Estimates from a network trained on simulations for possibly hypothetical materials (not first-principles results):

[ML-r2SCAN meta-GGA] amorphous Ni28Co42P14Al16 (remark: a learned potential made the glass): ΔE_form = -0.24 eV atom⁻¹
[ML-r2SCAN+rVV10] Ti28.8La5.5O65.8 glass (remark: a learned potential made the glass): ΔE_form = -3.42 eV atom⁻¹
[ML-r2SCAN+rVV10] amorphous Sb36In35Nb29 oxide (remark: a learned potential made the glass): ΔE_form = -2.06 eV atom⁻¹
[ML-r2SCAN+rVV10] CuSiO glass (atomic ratio Cu:Si:O = 24:70:6, mass density 2.220 g cm⁻³) (remark: a learned potential made the glass): ΔE_form = 0.01 eV atom⁻¹
[ML-r2SCAN meta-GGA] non-crystalline FeHfNbSi (atomic ratio Fe:Hf:Nb:Si = 59:25:9:7) (remark: a learned potential made the glass): ΔE_form = -0.03 eV atom⁻¹
[ML-r2SCAN meta-GGA] non-crystalline AlFeZrB (atomic ratio Al:Fe:Zr:B = 67:20:4:9) (remark: a learned potential made the glass): ΔE_form = -0.01 eV atom⁻¹
[ML-r2SCAN+rVV10] Ti25.8P6.5O67.7 glass (remark: a learned potential made the glass): ΔE_form = -3.10 eV atom⁻¹
[ML-r2SCAN+rVV10] Sn25.9Ga4.7W2.7O66.8 glass (remark: a learned potential made the glass): ΔE_form = -1.80 eV atom⁻¹
[ML-r2SCAN+rVV10] amorphous As oxynitride with 34% N (remark: a learned potential made the glass): ΔE_form = -1.01 eV atom⁻¹
[ML-r2SCAN+rVV10] Si21Zr10.7Sr5.2O52.4N10.7 glass (remark: a learned potential made the glass): ΔE_form = -2.87 eV atom⁻¹
[ML-r2SCAN+rVV10] Si18.5Ca11.6Al8.5O61.4 glass (remark: a learned potential made the glass): ΔE_form = -3.18 eV atom⁻¹
[ML-r2SCAN+rVV10] amorphous Sc44Fe36Al20 oxide (remark: a learned potential made the glass): ΔE_form = -3.13 eV atom⁻¹
[ML-r2SCAN+rVV10] GeSiSeS glass (atomic ratio Ge:Si:Se:S = 41:7:24:28) (remark: a learned potential made the glass): ΔE_form = -0.22 eV atom⁻¹
[ML-r2SCAN+rVV10] LaPTeSe glass (atomic ratio La:P:Te:Se = 9:23:4:64) (remark: a learned potential made the glass): ΔE_form = -0.29 eV atom⁻¹
[ML-r2SCAN+rVV10] Hf27.9Si4.4Zr1.7O62N4 glass (remark: a learned potential made the glass): ΔE_form = -3.49 eV atom⁻¹
[ML-r2SCAN+rVV10] GeTeSeS glass (atomic ratio Ge:Te:Se:S = 34:27:35:4) (remark: a learned potential made the glass): ΔE_form = -0.09 eV atom⁻¹